Estimated by a model fitted to DFT

HfZrO4 (Pc), P_O-Ti_Hf complex, an ordered alloy by estimated HSE06 => fixed-charge binding energy for P_O(-1) + Ti_Hf(-2) → P_O–Ti_Hf(-3) -0.05 eV
wurtzite GaN, F occupying one N site as a nearest neighbour of C occupying one N site by ML-HSE06 (remark: shallow levels aren't counted) => CBM-referenced depth of ε(+1/-1) 0.17 eV
4H-SiC (P63mc), N on C's site next to Se on C's site by estimated HSE06 => binding energy (positive if they attract) (N_C(+1) + Se_C(+2) → N_C–Se_C(+3)) -0.84 eV
monoclinic HfO2, 1NN complex of the Be interstitial with N at an interstitial site by ML-predicted HSE06 => binding energy (positive if they attract) (Be_i(+2) + N_i(-1) → Be_i–N_i(+1)) 1.43 eV
InGaZnO4 (P2/m), nearest-neighbour configuration of the Li-on-Zn substitution and the Cd-on-In substitution, an ordered alloy by surrogate HSE06 => binding energy of the pair in charge state +1 0.33 eV
monoclinic ZrO2, Al_Zr-N_i pair by ML-predicted HSE06 => complex binding energy, Al_Zr(-1) + N_i(+1) → Al_Zr–N_i(0) 1.29 eV
ZnTe (F-43m), hafnium migration by the interstitial mechanism, zinc-blende, charge +2 by surrogate r2SCAN => energy barrier for diffusion (excluding formation) 1.52 eV
rhombohedral LaAlO3, Zr occupying one La site with the Ge_Al substitutional defect as its nearest neighbour by ML-estimated HSE06 => energy gain upon Ge_Al(0) + Zr_La(0) → Ge_Al–Zr_La(0) 0.3 eV
BeO, Ga interstitial [+1], wurtzite by surrogate r2SCAN => migration energy 0.87 eV
rutile GeO2, Cd on the Ge sublattice as a nearest neighbour of one S atom in place of a host O atom by surrogate HSE06 => Fermi-level-dependent binding energy at the conduction band's bottom 0.28 eV
alpha-quartz SiO2, P occupying one O site immediately neighbouring an interstitial H atom by ML-estimated HSE06 => binding energy associated with P_O(+2) + H_i(+1) → P_O–H_i(+3) -0.81 eV
hexagonal BN, Ca occupying one B site paired with the V_B defect at nearest-neighbour distance by ML-HSE06 (remark: shallow levels aren't counted) => 0/-1 ionization level above the VBM 2.33 eV